Predictions of a model fitted to DFT for materials that may not exist:

| crystal | functional | remark | electron barrier [eV] |
|---|---|---|---|
| YGa on GaP(001) | ML-r2SCAN with HSE06 band edges | this method failed a lab check | 0.91 |
| AlN(10-10) with a Sc3Si5 overlayer | ML-r2SCAN with HSE06 band edges | this method failed a lab check | 2.30 |
| BeTe(110) with a VIr3 overlayer | ML-r2SCAN with HSE06 band edges | this method failed a lab check | 1.77 |
| β-Ga2O3(-201) with a WNi4 overlayer | ML-r2SCAN with HSE06 band edges | this method failed a lab check | 0.52 |
| AlN(0001) with a Mo3Si overlayer | ML-r2SCAN with HSE06 band edges | this method failed a lab check | 2.43 |
| 4H-SiC(000-1) with a Pt5Ga3 overlayer | ML-r2SCAN with HSE06 band edges | this method failed a lab check | 1.08 |
| Ge(110) with a Nb3Pt overlayer | ML-r2SCAN with HSE06 band edges | this method failed a lab check | 0.55 |
| InAs(110) with a PdGa5 overlayer | ML-r2SCAN with HSE06 band edges | this method failed a lab check | -0.31 |
| RhPb on 6H-SiC(0001) | ML-r2SCAN with HSE06 band edges | this method failed a lab check | 1.09 |
| CdSe(0001) with a PdTe overlayer | ML-r2SCAN with HSE06 band edges | this method failed a lab check | 0.21 |
| InP(100) with a Ti2Cu3 overlayer | ML-r2SCAN with HSE06 band edges | this method failed a lab check | 0.27 |
| Cd2SeTe(001) with an ErGa3 overlayer | ML-r2SCAN with HSE06 band edges | this method failed a lab check; 4f levels left out | -0.25 |
| 4H-SiC(000-1) with a VPt overlayer | ML-r2SCAN with HSE06 band edges | this method failed a lab check | 1.11 |
| Ga2AsSb(110) with a MoRh3 overlayer | ML-r2SCAN with HSE06 band edges | this method failed a lab check | 0.15 |
| diamond(100) with a Cu2Sb overlayer | ML-r2SCAN with HSE06 band edges | this method failed a lab check | 4.52 |
| 6H-SiC(0001) with a LaTe overlayer | ML-r2SCAN with HSE06 band edges | this method failed a lab check | 0.66 |